Provenance: each value below was estimated by a machine-learned model emulating the named method, and none was calculated or measured. Some random noise has been added.

Evaluating the binding energy (positive if they attract) (between neutral defects) for a defect pair of a Na-on-Ga substitution and a Ba-on-Ga substitution in zinc-blende GaSb (F-43m, cubic) with ML-predicted HSE06 gives 1.2 eV.
With the ML-predicted HSE06 functional, the E_bind (neutral pair from neutral constituents, energy released on pairing) for the S-Ag pair (Sᵢ–Ag_Ga) in InGaZnO₄ (P2/m, no. 10, ordered alloy structure) works out to 2.6 eV.
Based on ML-predicted HSE06, the E$_b$ (> 0 is attractive) for neutral pair from neutral constituents for an interstitial sodium atom paired with an interstitial boron atom (Na$_{\mathrm{i}}$–B$_{\mathrm{i}}$) in zinc blende GaSb (F$\bar{4}$3m) is estimated at about 0.9 eV.
What does ML-predicted HSE06 give for the pair binding energy (neutral pair from neutral constituents, energy released on pairing) of Cl on O's site next to Cr on Ti's site in anatase TiO2 (I41/amd)? 3.30 eV.
For a system consisting of a pair made of a vanadium interstitial defect and Re substituting for In in InGaZnO4 (P2/m, alloy in an ordered configuration), the ML-predicted HSE06 binding energy (positive if they attract) (between neutral defects) is about 2.3 eV.
The ML-predicted HSE06 result for the binding energy (neutral pair from neutral constituents, positive = bound) of B_i-Br_Te in zinc blende cadmium telluride is 1.0 eV.
Using ML-predicted HSE06, we find that the binding energy (positive if they attract) (between neutral defects) for the Na_i–Ti_Zn center in ZnTe (F-43m) is 0.58 eV.
ML-predicted HSE06 pairing energy (positive = bound) for neutral pair from neutral constituents for Ba on the B site neighboring Sn on the B site in cubic AsB: 1.5 eV.
